Surrogate-model predictions

Task: estimate the surrogate r2SCAN+rVV10 result for a tetragonal TiAl3 (112)/trigonal GeO2 (10-10) junction (remark: this method failed a lab check: work of separation).
Answer: work of separation 3.08 J/m²

Q: What does surrogate r2SCAN+rVV10 give for a cubic ZrW2 (110)/cubic ScSe (100) junction?
A: The work of separation is 2.48 J/m².

Q: What does surrogate r2SCAN+rVV10 give for a tetragonal Pt2Si (112)/orthorhombic ScGe (111) junction?
A: The work of separation is 2.53 J/m².

Task: estimate the surrogate r2SCAN+rVV10 result for Im-3m Na(110) on R-3c LaAlO3(11-20) (remark: this method failed a lab check: work of separation).
Answer: work of separation 0.7 J/m²

Task: estimate the surrogate r2SCAN+rVV10 result for a tetragonal MnAl (001)/hexagonal Os (10-11) junction.
Answer: work of separation 5.5 J/m²

Task: estimate the surrogate r2SCAN+rVV10 result for a hexagonal Ru (10-10)/orthorhombic NbB (111) junction.
Answer: work of separation 5.5 J/m²

Task: estimate the surrogate r2SCAN+rVV10 result for P4132 Ta3Al2C(100) on Pm-3n Mo3Si(110).
Answer: work of separation 5.05 J/m²

Q: What does surrogate r2SCAN+rVV10 give for an orthorhombic CrB4 (100)/tetragonal AgGaSe2 (110) junction (remark: this method failed a lab check: work of separation)?
A: The work of separation is 2.62 J/m².

Q: What does surrogate r2SCAN+rVV10 give for a cubic SrO (100)/orthorhombic PdSe2 (001) junction?
A: The work of separation is 0.54 J/m².

Task: estimate the surrogate r2SCAN+rVV10 result for a hexagonal Nb3S4 (10-10)/cubic CdF2 (110) junction (remark: this method failed a lab check: work of separation).
Answer: work of separation 1.58 J/m²

Task: estimate the surrogate r2SCAN+rVV10 result for a cubic BaSe (100)/cubic MgO (100) junction.
Answer: work of separation 0.42 J/m²

Q: What does surrogate r2SCAN+rVV10 give for a tetragonal MoSi2 (101)/orthorhombic YGe (010) junction?
A: The work of separation is 2.75 J/m².

Q: What does surrogate r2SCAN+rVV10 give for CoAl(110) on NiSi(111) (MnP structure) (remark: this method has passed no lab check, and failed one on pairs that react)?
A: The work of separation is 3.62 J/m².

Q: What does surrogate r2SCAN+rVV10 give for a cubic NdSe (100)/rhombohedral PrAlO3 (01-12) junction (remark: this method failed a lab check: work of separation)?
A: The work of separation is 1.15 J/m².

Q: What does surrogate r2SCAN+rVV10 give for a cubic TmIn3 (111)/monoclinic SrGa4O7 (100) junction (remark: this method failed a lab check: work of separation)?
A: The work of separation is 1.96 J/m².

Task: estimate the surrogate r2SCAN+rVV10 result for a cubic FeNi3 (111)/cubic RuAl (110) junction.
Answer: work of separation 4.43 J/m²

Q: What does surrogate r2SCAN+rVV10 give for a tetragonal InBi (001)/tetragonal Co2B (110) junction?
A: The work of separation is 2.71 J/m².

Task: estimate the surrogate r2SCAN+rVV10 result for an orthorhombic LiC (101)/cubic BeTe (110) junction.
Answer: work of separation 0.37 J/m²

Q: What does surrogate r2SCAN+rVV10 give for Au(001) on TiSi2(111) (C49 structure) (remark: this method has passed no lab check, and failed one on pairs that react)?
A: The work of separation is 2.25 J/m².

Task: estimate the surrogate r2SCAN+rVV10 result for a cubic KCl (100)/rhombohedral AgScO2 (01-12) junction.
Answer: work of separation 0.45 J/m²

Q: What does surrogate r2SCAN+rVV10 give for a cubic TiRu (100)/orthorhombic RuP2 (001) junction (remark: this method failed a lab check: work of separation)?
A: The work of separation is 4.16 J/m².

Q: What does surrogate r2SCAN+rVV10 give for Pm-3m FeNi3(110) on I4/mcm CuAl2(101)?
A: The work of separation is 3.77 J/m².

Task: estimate the surrogate r2SCAN+rVV10 result for a cubic RbCaF3 (100)/cubic BP (100) junction.
Answer: work of separation 1.04 J/m²

Task: estimate the surrogate r2SCAN+rVV10 result for Fm-3m PtIn2(111) on R3m InSe(0001) (remark: this method failed a lab check: work of separation).
Answer: work of separation 0.38 J/m²